According to ML-r2SCAN+rVV10, Na2MoF2S2 [P21/c] (remark: without LO-TO splitting) has a top optical phonon of 520 cm-1.

According to ML-r2SCAN, ZrTi3N4 [Cmmm] (remark: without LO-TO splitting) has a top optical phonon of 615 cm-1.

According to ML-r2SCAN, Li6WN4 (lithium nitridotungstate) [P42/nmc] (remark: without LO-TO splitting) has a top optical phonon of 907 cm-1.

According to ML-r2SCAN, Li3PaGe2Se6 [C2/m] (remark: without LO-TO splitting) has a top optical phonon of 275 cm-1.

According to ML-r2SCAN, BeSi2C2 [R3m] (remark: without LO-TO splitting) has a top optical phonon of 931 cm-1.

At the ML-r2SCAN level, ZrNpTi3Ag3O12 [P63mc] (remark: without LO-TO splitting) shows a top optical phonon of 809 cm-1.

According to ML-r2SCAN, Hf2Co2Zn [Immm] (remark: without LO-TO splitting) has a top optical phonon of 259 cm-1.

According to ML-r2SCAN+rVV10, Sr(HSeO3)2 [P-1] (remark: without LO-TO splitting) has a top optical phonon of 3302 cm-1.

According to ML-r2SCAN, LiZnN (lithium zinc nitride) [Pnma] (remark: without LO-TO splitting) has a top optical phonon of 598 cm-1.

At the ML-r2SCAN level, CsH2C10O8S4 [P-1] (remark: without LO-TO splitting) shows a top optical phonon of 2472 cm-1.

According to ML-r2SCAN+rVV10, Y4AgBiS8 [R3m] (remark: without LO-TO splitting) has a top optical phonon of 334 cm-1.

At the ML-r2SCAN level, NaSbO3 [C2/c] (remark: without LO-TO splitting) shows a top optical phonon of 803 cm-1.